Crystal; Symmetry; System; Theory; Remark; Result
monolayer HfS2 on Ir(111); -; -; ML-r2SCAN+rVV10; -; work of adhesion W_adh for rigid separation 1.37 J m-2
amorphous SiO2/HfO2 gate stack with 75% La–25% Ti oxide dipole layer; -; -; ML-r2SCAN; "a learned potential made the glass; this method failed a lab check; the HfO2 is largely crystalline"; ΔVT -0.496 V
NaCl(110) [Fm-3m] grown on Na2Te(110) [Fm-3m]; -; -; ML-r2SCAN+rVV10 with HSE06 band edges; -; valence band lineup (film measured from the substrate) -3.01 eV
LaCoSeO6; P312; -; ML-r2SCAN+U and HSE06; -; ε∞ 4.14
AlGaN2(000-1) covered by Y3Ge5; -; -; ML-r2SCAN; -; specific interfacial energy 0.84 J m-2
amorphous Ge63Ta26Al11 oxide; -; -; ML-r2SCAN; a learned potential made the glass; ΔE_form -2.45 eV/atom
VPdOF4; #29; -; ML-r2SCAN+U; -; electron effective mass m* 4.9 m₀
PtSi(100) [Pnma] on top of CdS(110) [F-43m]; -; -; ML-r2SCAN+rVV10 with HSE06 band edges; this method failed a lab check; electron Schottky barrier 0.37 eV
Hf3Zn3FeF21; #15; -; ML-r2SCAN; without LO-TO splitting; top zone-centre optical mode 657 cm-1
Zr3Lu4O12; #2; vacant lutetium site (Va_Lu), in the growth that favours it most; ML-r2SCAN with HSE06 band edges; further charges may be stable; defect formation energy at mid-gap 1.28 eV
Ge2Te; #51; -; ML-r2SCAN+rVV10; -; free-carrier plasma frequency 2.77 eV
CuScO2(10-10) [P6_3/mmc] on top of CsGeI3(11-20) [R3m]; -; -; ML-r2SCAN+rVV10; this method failed a lab check; work of separation 0.32 J m-2
SnHgSbP; #9; (101)-oriented surface; ML-r2SCAN; -; surface energy γ 0.43 J m-2
amorphous (Ta2O5)0.409(MgO)0.485(Ga2O3)0.106; -; -; ML-r2SCAN; a learned potential made the glass; ε(0) 15.1
WCaSr2O6; #225; lanthanum at the tungsten position (La_W); ML-HSE06; further charges may be stable; transition level ε(0/-) measured from the VBM 1.30 eV
Mg5LiB12; #191; (10-12)-oriented surface; ML-r2SCAN; -; electron work function 3.70 eV
BeFrF3; #62; -; ML-r2SCAN; -; ε∞ 2.07
Co4VCr5; #65; -; ML-r2SCAN; -; predicted energy gap 0.00 eV
Pnma SrCaSi(101) on P63/mmc MoTe2(0001); -; -; ML-r2SCAN+rVV10 with HSE06 band edges; -; valence band lineup (film measured from the substrate) 0.66 eV
Mo80Ge14Si6 glass; -; -; ML-r2SCAN; a learned potential made the glass; per-atom formation energy 0.14 eV/atom
CaSb2; #71; (011)-oriented surface; ML-r2SCAN+rVV10; -; surface energy γ 0.53 J m-2
As2P9; C2/c; -; ML-r2SCAN; -; electron effective mass m* 0.79 m₀
BeS; #216; chlorine at the sulfur position (Cl_S); ML-HSE06; further charges may be stable; transition level ε(+/0) measured from the VBM 3.99 eV
Cs3TaNb2B6O18; #2; (010)-oriented surface; ML-r2SCAN; -; IP 5.39 eV